These calculated values have been blurred a little, so none is exact

CdTe (cadmium(II) telluride), Ge_i diffusion, 2+ charge state
functional: approximate HSE06
migration barrier in all three dimensions: 1.49 eV

baddeleyite-type hafnium(IV) oxide, Hf monovacancy adjacent to F replacing O
functional: approximate HSE06
remark: the host may rearrange around F_O–v_Hf(+2); a lower state of F_O–v_Hf(+2) may be missing; v_Hf(+1) can rearrange into a lower defect; the host may rearrange around v_Hf(+1); a lower state of v_Hf(+1) may be missing
binding energy E_b (F_O¹⁺ + V_Hf¹⁺ ⇌ (F_O-V_Hf)²⁺, energy cost of separating the pair): -0.51 eV

GaN (gallium mononitride), F replacing N adjacent to C replacing Ga
functional: approximate HSE06
(2+/0) thermodynamic transition level above the valence band edge: 2.67 eV

cubic diamond (carbon), substitutional O atom
functional: approximate HSE06
(2+/1+) thermodynamic transition level below the conduction band edge: 5.27 eV